amorphous 56.1SiO$_{2}$–19.4B$_{2}$O$_{3}$–13.7Al$_{2}$O$_{3}$–10.8P$_{2}$O$_{5}$ (mol%) was studied in ML-r²SCAN (remark: a learned potential made the glass), where its ε$_{s}$ equals 4.09.
A neutral vacant Mn site (Va$_{Mn}$) in hexagonal Mn$_{6}$Si$_{2}$B (P-62m, No. 189) (Mn-rich) was studied in ML-r²SCAN, where its defect formation enthalpy ΔH$_{f}$ equals 1.80 eV.
rhombohedral LaTlTe$_{2}$ (R-3m, No. 166) (300 K) was studied in ML-r2SCAN+rVV10, where its k$_{L}$ (no isotope scattering) equals 1.17 W/mK.
tetragonal TaYF$_{8}$(101) (P422, No. 89) was studied in ML-r2SCAN+rVV10, where its surface energy σ equals 0.49 J/m².
Ca$_{2}$Nb$_{2}$O$_{7}$(110) covered by TiO$_{2}$(112) [I4$_{1}$/amd] was studied in ML-r2SCAN+rVV10 with HSE06 band edges, where its valence band offset ΔE$_{v}$ (positive if lower in the substrate) equals -1.62 eV.
SiO$_{2}$/HfO$_{2}$ (amorphous, dipole layer: Sc oxide, cation dose: 3.6×10¹⁴/cm²) was studied in ML-r²SCAN (remark: a learned potential made the glass; this method failed a lab check; the HfO2 is largely crystalline), where its threshold voltage shift ΔV$_{th}$ equals -0.118 V.
CoPtTaO6 (P42nm) was studied in ML-HSE, where its optical dielectric constant equals 6.48.
Within ML-r²SCAN, cubic RhH$_{3}$O$_{3}$ (Fm-3m, No. 225) is found to have an estimated band gap E$_{g}$ of 1.92 eV.
the interface of Al$_{0.5}$Ga$_{0.5}$As$_{0.0625}$Sb$_{0.9375}$ with InP$_{0.8125}$As$_{0.1875}$, (110) orientation, at the in-plane lattice constant of GaAs was studied in ML-HSE06 + spin-orbit coupling (remark: this method failed a lab check), where its conduction band offset ΔE$_{c}$ (positive if lower in the first layer) equals -0.09 eV.
amorphous Sb$_{11}$Ge$_{8}$Se$_{81}$ was studied in ML-r2SCAN+rVV10 (remark: a learned potential made the glass), where its ρ equals 4.50 g/cm^3.
amorphous Al$_{0.88}$Zr$_{0.07}$Y$_{0.05}$O$_{0.614}$N$_{0.614}$ was studied in ML-r2SCAN with HSE06's shift (remark: a learned potential made the glass; this method failed a lab check), where its estimated Tauc gap energy E$_{T}$ equals 4.03 eV.
Within ML-PBEsol + spin-orbit coupling, shandite-type Pb$_{2}$Rh$_{3}$Se$_{2}$ is found to have a resistivity ρ at 300 K of 85 uOhm cm.
cubic TiBa$_{4}$As$_{4}$ (P-43n, No. 218) was studied in ML-r2SCAN+rVV10, where its Tr(κ$_{L}$)/3 of the isotopically pure material at room temperature (BTE, r2SCAN functional) equals 1.33 W/mK.
orthorhombic Pt$_{2}$Pd$_{5}$V(031) (Pbam, No. 55) was studied in ML-r2SCAN+D4, where its work function Φ equals 5.11 eV.
Within ML-r2SCAN+rVV10 with HSE06 band edges, a vacant Rb site (Va$_{Rb}$) in orthorhombic AgNaRb$_{2}$Se$_{2}$ (Ibam, No. 72) (at the chemical potential limit most favorable to the defect) (remark: further charges may be stable) is found to have a formation energy for E$_{F}$ in the middle of the band gap of 0.33 eV.
ZnO(0001) with a ZrNi$_{2}$Si$_{2}$ overlayer was studied in ML-r²SCAN, where its interface energy equals -1.57 J/m².
Within ML-GGA-PBEsol, orthorhombic IrTi$_{3}$N(121) (Imma, No. 74) is found to have a work function Φ of 2.92 eV.
Within ML-r²SCAN, orthorhombic RhPdSb (Pnma, No. 62) is found to have a bulk modulus B$_{0}$ of 168 GPa.
The (011) surface of Na4Gd4SO7 (P-1) was studied in ML-r²SCAN, where its ionization potential (IP) equals 4.21 eV.
Within ML-r2SCAN+rVV10, cubic Sr$_{2}$Ba$_{2}$IBrN$_{2}$(301) (Im-3, No. 204) is found to have a surface energy σ of 0.54 J/m².
Within ML-GW (G0W0 from r2SCAN), Rb2PdF4 (Cmce) is found to have an estimated band gap E$_{g}$ of 5.22 eV.
Within ML-r²SCAN, amorphous As59Nb35Mg6 oxide (remark: a learned potential made the glass) is found to have an estimated electronic gap counting tail states of 3.15 eV.
BaH$_{2}$(100) with a SmSI(0001) overlayer was studied in ML-r2SCAN+rVV10 (remark: this method failed a lab check), where its separation work equals 0.19 J/m².
the interface of Ca$_{0.5}$Sr$_{0.5}$SnO$_{3}$ with KTaO$_{3}$, (001) orientation, at the in-plane lattice constant of KTaO$_{3}$ was studied in an ML model of a dielectric-dependent hybrid + spin-orbit coupling (remark: this method failed a lab check), where its conduction band offset ΔE$_{c}$ (positive if lower in the first layer) equals -0.44 eV.
Within ML-r²SCAN, amorphous Al50Si27La15Ti8 oxide (remark: a learned potential made the glass) is found to have a per-atom formation energy of -3.18 eV atom⁻¹.
Within ML-GGA-PBEsol, rhombohedral Pu$_{3}$ZnRb$_{2}$O$_{12}$(01-12) (R-3m, No. 166) is found to have an ionization potential (IP) of 5.62 eV.
Within ML-r²SCAN, trigonal Pr$_{3}$Sn$_{2}$Ge$_{2}$Pd$_{2}$Pt$_{2}$ (P-3m1, No. 164) is found to have a resistivity ρ at 300 K of 38.5 uOhm cm.
Within ML-r2SCAN+rVV10, amorphous Sn46Ir36Si18 oxide (remark: a learned potential made the glass) is found to have an energy of formation ΔE$_{f}$ of -1.88 eV atom⁻¹.
Within ML-r²SCAN, the (100) surface of Gd2Ti4O11 (C2/c) (from the bulk band edges) is found to have an ionization potential (IP) of 7.07 eV.
Within ML-r²SCAN, the (112) surface of Ir4Zn3Ga (I4/mmm) is found to have a surface energy σ of 2.21 J/m².
Within ML-r2SCAN+rVV10, amorphous Si$_{0.58}$Al$_{0.35}$Ca$_{0.07}$O$_{1.17}$N$_{0.39}$ (remark: a learned potential made the glass) is found to have a tensile modulus of 125 GPa.
tetragonal Ni$_{2}$CoFe$_{6}$(001) (I4/mmm, No. 139) was studied in ML-r²SCAN, where its surface energy σ equals 2.53 J/m².